Estimated by a model fitted to DFT

CaAgAs(10-10) [P-62m] on a LaCuO2(01-12) [R-3m] substrate by estimated r²SCAN+rVV10 → work of separation 1.1 J/m²
MgPSe3(0001) [R-3] on a NaI(100) [Fm-3m] substrate by estimated r²SCAN+rVV10 → work of separation 0.2 J/m²